This document contains no calculations or measurements, only machine-learned estimates of what each named method would give. Some random noise has been added.

The pair binding energy for neutral pair from neutral constituents (energy released on pairing) obtained with estimated HSE06 for the vacancy-Au pair (VSi–AuSi) in sinoite (disilicon dinitride oxide) is 3.80 eV.
In this work, the binding energy (positive if they attract) (between neutral defects) for the As–Ta complex (As_N–Ta_Al) in wurtzite AlN (P6_3mc, hexagonal) at the estimated HSE06 level is about 0.3 eV.
Entry for a defect pair of Ti on the Ca site and Mn in an interstitial position in CaF<sub>2</sub> (Fm-3m): estimated HSE06 association energy for neutral defects (energy released on pairing) = 2.6 eV.
The estimated HSE06 value of the pair binding energy (energy released on pairing) for neutral pair from neutral constituents for the Ta_Sn–H_i complex in α-tin monoxide (P4/nmm) is about 1.86 eV.
Question: For Co in an interstitial position adjacent to Li incorporated on the Ti sublattice (Co_i–Li_Ti) in tetragonal TiSrO3, what is the binding energy (positive if they attract) (between neutral defects) in estimated HSE06? Answer: about 5.3 eV.
The estimated HSE06 functional places the pair binding energy (energy cost of separating the pair) for neutral defects for a La–Al defect pair (La_{Zn}–Alᵢ) in B4 ZnO at -0.3 eV.
As for a nearest-neighbor Mn_i–La_Hf pair in HZO (Pc, modeled as an ordered alloy), the pair binding energy (positive means attraction) for neutral defects with estimated HSE06 comes out at about 5.1 eV.
As for interstitial zinc complexed with a copper dopant on a cadmium site in zincblende CdTe, the binding energy E$_{b}$ for neutral defects (positive means attraction) with estimated HSE06 comes out at 1.7 eV.
When the (Co_{i}–Cr_{i}) defect complex in sinoite (Si2N2O) is treated with estimated HSE06, the pair binding energy (neutral pair from neutral constituents, positive means attraction) is 2.3 eV.
Based on estimated HSE06, the pair stabilization energy (energy saved by combining two neutral defects into a neutral complex) for Hf occupying one W site immediately neighbouring a single Pd adatom in single-layer WSe2 is estimated at 2.3 eV.
For the binding energy E_b for neutral pair from neutral constituents (positive means attraction) of a defect pair of a Br dopant on an As site and a Fe dopant on an Al site in zinc-blende AlAs, estimated HSE06 yields 0.60 eV.
For Mg_La-Ge_La in hexagonal La2O3, we find the estimated HSE06 pairing energy (neutral defects, positive = bound) to be about 3.5 eV.
The binding energy E_b for neutral pair from neutral constituents (> 0 is attractive) that estimated HSE06 assigns to the Pd-Ta pair (Pd_i–Ta_i) in θ-Al2O3 is 1.6 eV.
The estimated HSE06 functional places the binding energy (positive if they attract) (between neutral defects) for Ca on Ga's site next to P on Ga's site in wurtzite GaN (P63mc) at 3.31 eV.
With the estimated HSE06 functional, the binding energy (positive if they attract) (between neutral defects) for the Ru–Br complex (Ruᵢ–Br_O) in ferroelectric orthorhombic HfO₂ works out to -0.6 eV.
Within estimated HSE06, the Eb (energy released on pairing) for neutral defects for the complex formed by fluorine on the nitrogen site and barium on the boron site in h-BN (P6₃/mmc) comes to 7.5 eV.
